Surrogate-model predictions

Crystal & Theory & Remark & Work of separation [J/m²] \\
\hline
P4/mmm MnGa(001) on Fm-3m TbN(100) & surrogate r2SCAN+rVV10 & this method failed a lab check: work of separation & 2.5 \\
ZrMo₂(111) on a Cu(100) substrate & surrogate r2SCAN+rVV10 & - & 4 \\
YIr₂(110) on a rhombohedral LaAlO₃(112̄0) substrate & surrogate r2SCAN+rVV10 & this method failed a lab check: work of separation & 1.7 \\
I4/mmm In(101) on F-43m NbFeSb(110) & surrogate r2SCAN+rVV10 & this method failed a lab check: work of separation & 1.9 \\
Ta₃B₂(100) on a ZnSe₂(100) substrate & surrogate r2SCAN+rVV10 & this method failed a lab check: work of separation & 3.2 \\
ScAl₃(100) on a CdGeAs₂(100) substrate & surrogate r2SCAN+rVV10 & this method failed a lab check: work of separation & 1.6 \\
tetragonal YSi₂(001) on a CsN₃(100) substrate & surrogate r2SCAN+rVV10 & this method failed a lab check: work of separation & 0.4 \\
HfSe₃(001) on a HoAuSn(110) substrate & surrogate r2SCAN+rVV10 & - & 1.3 \\